These calculated values have been blurred a little, so none is exact

At the approximate HSE06 level, interstitial Zn atoms in the +2 charge state in SiC (3C) shows a kinetic barrier to long-range diffusion (in all three dimensions) of 1.75 eV.
According to approximate r2SCAN, Cu_Au + V_Au complex in Au (fcc) has a migration barrier (in all three dimensions) of 0.4 eV.
According to approximate r2SCAN, the +2 state of Ag atom at an interstitial site in LiTaO3 (space group R3c) (rhombohedral, unpaired electrons: 1) has an activation energy for migration (within the (0 0 1) plane) of 1.36 eV.
According to approximate HSE06, C(i) in charge state -2 in BAs (zinc-blende) has a migration barrier (at least along [0 0 1]) of 1.26 eV.
At the approximate r2SCAN level, N migration by the interstitial mechanism in Ge (space group Fd-3m) (diamond-cubic, charge +1) (remark: The final single points moved r2SCAN's barrier by -0.13 eV, so it depends on the k-points, or on which electronic state a run finds) shows a migration barrier (in all three dimensions) of 0.42 eV.
According to approximate r2SCAN, Ca atom at an interstitial site with charge +2 in rhombohedral YOF (remark: In r2SCAN the search met a form with two or more host atoms on other elements' sites, 2.2 eV under the path's top) has a rate-limiting migration barrier (in all three dimensions) of 3.66 eV.
According to approximate HSE06, Ca atom at an interstitial site carrying total charge +2 in zinc-blende ZnTe has a migration barrier (in all three dimensions) of 1.24 eV.
At the approximate r2SCAN level, tungsten migration by the interstitial mechanism in BeO (space group P63mc) (wurtzite, charge +2, unpaired electrons: 2) shows an activation energy for migration (within the (0 0 1) plane) of 1.57 eV.
At the approximate HSE06 level, Ge_Ga with a neighbouring V_Ga in charge state -2 in GaN (wurtzite) shows a migration energy (within the (0 0 1) plane) of 3.32 eV.
According to approximate r2SCAN, substitutional Mn on the Zr sublattice diffusing with a Zr vacancy in rock-salt ZrN (remark: The lowest form has the vacancy as far from the guest as the definition allows, so they may repel, and be kept together only by the definition) has a hopping barrier for long-range diffusion (in all three dimensions) of 3.53 eV.
At the approximate r2SCAN level, substitutional Mg on the Cu sublattice diffusing with a Cu vacancy in fcc Cu shows a migration barrier (in all three dimensions) of 1.16 eV.
According to approximate r2SCAN, Pd(i) with charge 0 in SnO (tetragonal) has a long-range migration barrier (within the (0 0 1) plane) of 0.69 eV.
According to approximate r2SCAN, Ni in interstitial configuration carrying total charge 0 in GaSb (space group F-43m) (zinc-blende) has a migration barrier (in all three dimensions) of 0.13 eV.
At the approximate r2SCAN level, Na migration by the vacancy mechanism in CdTe (space group F-43m) (zinc-blende, on Cd's site, paired with a vacancy of Cd, charge -3) (remark: The guest and the vacancy have formal charges of one sign, so they may repel, and be kept together only by the definition; In r2SCAN a form with the empty site further from the guest, or the host further rearranged, lies up to 0.2 eV below the lowest compact form) shows a migration enthalpy (in all three dimensions) of 1.3 eV.
According to approximate r2SCAN, Ru in interstitial configuration with charge +2 in rutile TiO2 (remark: The test that the top is a first-order saddle didn't settle) has a diffusion barrier (along [0 0 1]) of 3.01 eV.
According to approximate r2SCAN, W on the Co site paired with a Co vacancy in CoSi2 (fluorite-type) has a hopping barrier for long-range diffusion (in all three dimensions) of 2.26 eV.
According to approximate r2SCAN, Co atom at an interstitial site in charge state +1 in fluorite CaF2 (unpaired electrons: 2) has a rate-limiting migration barrier (in all three dimensions) of 2 eV.
According to approximate DFT (r2SCAN), vanadium migration by the interstitial mechanism in ZrO2 (space group P21/c) (monoclinic, charge +5) has a migration energy along [1 0 1] of 2.22 eV.
At the approximate r2SCAN level, the -1 state of the interstitial N atom in GaAs (space group F-43m) (zinc-blende) shows a kinetic barrier to long-range diffusion (in all three dimensions) of 2.17 eV.
According to approximate r2SCAN, In in interstitial configuration, q = +3 in MgO (rock-salt) (remark: In r2SCAN a form with the displaced host atom further from the guest, or the host further rearranged, lies up to 0.9 eV below the lowest compact form) has an activation energy for migration (in all three dimensions) of 1.12 eV.